These calculated values have been blurred a little, so none is exact

Crystal; Space group; System; Method; Remark; Result
wurtzite GaN; P63mc; Fe on Ga's site next to Sn on Ga's site; approximate HSE06; -; binding energy (positive if they attract) (Fe_Ga(-1) + Sn_Ga(+1) → Fe_Ga–Sn_Ga(0)) 0.51 eV
bixbyite In2O3; Ia-3; W on In's site next to a vacancy of In; approximate HSE06; "the host may rearrange around W_In–v_In(+3); v_In(+2) can rearrange into a lower defect; the host may rearrange around v_In(+2)"; binding energy (positive if they attract) (Fermi level at the host's own trapped hole's level) -0.13 eV
tetragonal zirconium silicate (ZrSiO4); I41/amd; F substitutional on O paired with a N substitutional on O; approximate HSE06; -; binding energy (positive if they attract) (between neutral defects) 3.66 eV
diamond-cubic Ge; Fd-3m; Bi on Ge's site next to C on Ge's site; approximate HSE06; -; binding energy (positive if they attract) (Bi_Ge(+1) + C_Ge(0) → Bi_Ge–C_Ge(+1)) -0.43 eV